These calculated values have been blurred a little, so none is exact.

Approximate HSE06 | the (C_O + Lu_Hf) complex in monoclinic HfO₂ (P2₁/c) | metastable (2-/3-) triple acceptor level above the valence band | 3.83 eV
Going by approximate HSE06, the metastable (0/-) acceptor level above the valence band for the (Al_Si + P_Si) complex in Si₂N₂O (Cmc2₁) should be 5.99 eV.
The table lists the approximate r2SCAN metastable (-/2-) double acceptor level above the valence band for the (Ge_Zr + Oᵢ) complex in baddeleyite (ZrO₂) as about 1.4 eV.
Property: metastable (2+/+) double donor level above the valence band; system: the (Nb_Hf + S_O) complex in monoclinic HfO₂ (remark: a level of Nb_Hf–S_O may be missing); approximate r2SCAN value: 0.5 eV.
In the case of B on Si's site next to N on O's site in HfSiO4 (I41/amd) (remark: B_Si–N_O(+1) has rearranged away from the named sites), the metastable (2+/+) double donor level above the valence band from approximate HSE06 is about 1.36 eV.
For the (V_O + Hᵢ) complex in HfO₂ (Pca2₁), the metastable (-/2-) double acceptor level above the valence band at the approximate HSE06 level of theory is about 5.2 eV.
The entry for Ge on In's site next to N on O's site in bixbyite In2O3 (Ia-3) records the approximate HSE06 metastable (2+/+) double donor level above the valence band as about 1.9 eV.
If approximate r2SCAN is used for the (Ga_Mg + Ti_Mg) complex in MgO, the resulting metastable (0/-) acceptor level above the valence band is 5.2 eV.
Approximate r2SCAN predicts the metastable (+/0) donor level above the valence band for N on O's site next to Ta on Zr's site in monoclinic ZrO2 (P21/c) to be about 0.27 eV.
System: the (Si_Hf + Hᵢ) complex in monoclinic HfO₂ (P2₁/c); functional: approximate HSE06; metastable (0/-) acceptor level above the valence band: about 2.7 eV.
Applied to the (Hᵢ + Hᵢ) complex in 4H-SiC, approximate HSE06 gives the metastable (-/2-) double acceptor level above the valence band as 1.61 eV.
For the metastable (5+/4+) transition level above the valence band of the (La_Zr + N_O) complex in ZrHfO₄ (Pc, ordered alloy) (remark: La_Zr–N_O(+4) has rearranged away from the named sites; La_Zr–N_O(+4) may not be converged), approximate HSE06 yields about 0.21 eV.
Method: approximate HSE06; property: metastable (2+/+) double donor level above the valence band; structure: the (C_O + Sn_Si) complex in alpha-quartz SiO₂ (P3₂21) (remark: C_O–Sn_Si(+2) may not be converged; the host may rearrange around C_O–Sn_Si(+2)); value: 2.9 eV.
Based on approximate r2SCAN, the metastable (-/2-) double acceptor level above the valence band for the (C_N + Oᵢ) complex in β-Si₃N₄ (P6₃/m) is estimated at 3.64 eV.
The table lists the approximate HSE06 metastable (-/2-) double acceptor level above the valence band for Sr on Hf's site next to Sr on Hf's site in HfZrO4 (Pc, an ordered alloy) as 1.29 eV.
The approximate HSE06 data give the metastable (0/-) acceptor level above the valence band for the (Zn_Ga + V_As) complex in GaAs as about 0.97 eV.
For the metastable (+/0) donor level above the valence band of the (V_N + Hᵢ) complex in h-BN, approximate r2SCAN yields about 0.73 eV.
